Surrogate-model predictions

| Formula | Space group | System | Method | Remark | Result |
|---|---|---|---|---|---|
| β-Si3N4 | P63/m | As on N's site next to O on N's site | surrogate HSE06 | shallow levels aren't counted | trap level E_t − E_v (2+/+) 0.49 eV |
| hafnon (HfSiO4) | - | F-Sr pair (F_{O}–Sr_{Si}) | estimated HSE06 | - | binding energy of the complex (> 0 is attractive) for F_{O}^• + Sr_{Si}^• ⇌ (F_{O}-Sr_{Si})^•• 1.17 eV |
| wurtzite ZnO | P6_3mc, #186 | Be-Zn pair (Be_{Zn}–Zn_{O}) | ML-estimated HSE06 | - | binding energy of the complex (> 0 is attractive) for Be_{Zn}^× + Zn_{O}^•• ⇌ (Be_{Zn}-Zn_{O})^•• 1.13 eV |
| diamond cubic Si | Fd-3m | Ag on Si's site next to interstitial Cr | ML-HSE06 | - | binding energy of the complex (> 0 is attractive) for Ag_{Si}′ + Cr_{i}^• ⇌ (Ag_{Si}-Cr_{i})^× 1.41 eV |
| w-AlN | - | B-Cd pair (B_{Al}–Cd_{Al}) | ML-predicted HSE06 | shallow levels aren't counted | acceptor ionization energy (0/-) 1.28 eV |
| diamond-cubic Ge | - | Pt-Sr pair (Pt_{Ge}–Sr_{Ge}) | surrogate HSE06 | - | binding energy of the complex (> 0 is attractive) for Pt_{Ge}^× + Sr_{Ge}^× ⇌ (Pt_{Ge}-Sr_{Ge})^× 1.34 eV |
| β-Ga2O3 | C2/m, #12 | Ca-Mo pair (Ca_{Ga}–Mo_{Ga}) | ML-HSE06 | - | binding energy of the complex (> 0 is attractive) for Ca_{Ga}′ + Mo_{Ga}^•• ⇌ (Ca_{Ga}-Mo_{Ga})^• 0.91 eV |
| wurtzite GaN | - | Ag-N pair (Ag_{Ga}–N_{i}) | ML-HSE06 | - | binding energy of the complex (> 0 is attractive) for Ag_{Ga}′′ + N_{i}^• ⇌ (Ag_{Ga}-N_{i})′ 1.77 eV |
| CaF2 | Fm-3m, #225 | Zn-N pair (Zn_{Ca}–N_{i}) | ML-estimated HSE06 | - | binding energy of the complex (> 0 is attractive) for Zn_{Ca}^• + N_{i}^••• ⇌ (Zn_{Ca}-N_{i})^•••• 0.17 eV |
| orthorhombic Si2N2O | Cmc2_1, #36 | S–vacancy pair moving on the N sublattice, q=-2 | ML-predicted HSE06 | - | migration barrier 4.95 eV |
| α-quartz SiO2 | P3_221, #154 | Al-H pair (Al_{Si}–H_{i}) | ML-predicted HSE06 | - | binding energy of the complex (> 0 is attractive) for Al_{Si}′ + H_{i}′ ⇌ (Al_{Si}-H_{i})′′ -0.9 eV |
| baddeleyite-type HfO2 | - | Y-Mn pair (Y_{Hf}–Mn_{i}) | surrogate HSE06 | shallow levels aren't counted | trap depth E_c − E_t (0/-) 2.01 eV |
| bixbyite In2O3 | Ia-3, #206 | H-H pair (H_{i}–H_{i}) | estimated HSE06 | - | binding energy of the complex (> 0 is attractive) for H_{i}^• + H_{i}^• ⇌ (H_{i}-H_{i})^•• -0.28 eV |
| B1 MgO | - | Re-Zr pair (Re_{Mg}–Zr_{Mg}) | ML-estimated HSE06 | - | binding energy of the complex (> 0 is attractive) for Re_{Mg}^• + Zr_{Mg}^• ⇌ (Re_{Mg}-Zr_{Mg})^•• 0.2 eV |
| monoclinic ZrO2 | - | Be-Fe pair (Be_{Zr}–Fe_{i}) | ML-HSE06 | shallow levels aren't counted | trap level E_t − E_v (-/2-) 4.37 eV |
| 4H-SiC | - | In-P pair (In_{C}–P_{Si}) | ML-predicted HSE06 | shallow levels aren't counted | donor ionization energy (+/0) 2.05 eV |
| zinc-blende InP | F-43m, #216 | Co-Cu pair (Co_{i}–Cu_{i}) | estimated HSE06 | - | binding energy of the complex (> 0 is attractive) for Co_{i}^• + Cu_{i}^• ⇌ (Co_{i}-Cu_{i})^•• -0.12 eV |
| bixbyite Y2O3 | Ia-3, #206 | interstitial vanadium diffusion, q=+3 | estimated r2SCAN | - | migration barrier 1.69 eV |
| α-Al2O3 | - | Zn-O pair (Zn_{Al}–O_{i}) | surrogate HSE06 | - | binding energy of the complex (> 0 is attractive) for Zn_{Al}^• + O_{i}^• ⇌ (Zn_{Al}-O_{i})^•• 0.37 eV |
| zinc-blende Si0.5Ge0.5 | F-43m, #216 | Al-vacancy pair (Al_{Ge}–V_{Si}), an ordered alloy | estimated HSE06 | - | binding energy of the complex (> 0 is attractive) for Al_{Ge}′ + V_{Si}^• + h⁺ ⇌ (Al_{Ge}-V_{Si})^• 1.11 eV |
| alpha-quartz GeO2 | - | F-S pair (F_{O}–S_{O}) | surrogate HSE06 | - | binding energy of the complex (> 0 is attractive) for Fermi level at the host's own trapped hole's level -0.71 eV |
| zinc-blende ZnTe | F-43m, #216 | P_{i} migration, q=+1 | ML-predicted r2SCAN | - | migration barrier 0.44 eV |
| C | Fd-3m, #227 | S-Ni pair (S_{C}–Ni_{i}) | surrogate HSE06 | - | binding energy of the complex (> 0 is attractive) for S_{C}^× + Ni_{i}′ ⇌ (S_{C}-Ni_{i})′ 2.49 eV |
| 2H-MoS2 | P63/mmc | Mg on Mo's site next to P on S's site | estimated HSE06 | shallow levels aren't counted | acceptor ionization energy (0/-) 0.23 eV |
| rutile TiO2 | P42/mnm | Be on Ti's site next to Te on O's site | surrogate HSE06 | - | binding energy of the complex (> 0 is attractive) for Be_{Ti}′′ + Te_{O}^•• ⇌ (Be_{Ti}-Te_{O})^× 1.5 eV |
| ZB GaAs | - | Cd-P pair (Cd_{Ga}–P_{As}) | ML-HSE06 | - | binding energy of the complex (> 0 is attractive) for neutral pair from neutral constituents 0.13 eV |
| ceria (CeO2) | Fm-3m | interstitial C next to interstitial Cl | ML-HSE06 | shallow levels aren't counted | acceptor ionization energy (0/-) 2.78 eV |
| α-SnO | P4/nmm | Y on Sn's site next to interstitial Be | surrogate HSE06 | - | binding energy of the complex (> 0 is attractive) for Fermi energy at mid-gap -0.56 eV |